Surrogate-model predictions

formula & functional & work of separation [J/m2] \\
\hline
cubic LaRh$_2$ (110)/orthorhombic SrSn (111) & estimated r2SCAN+rVV10 & 2.12 \\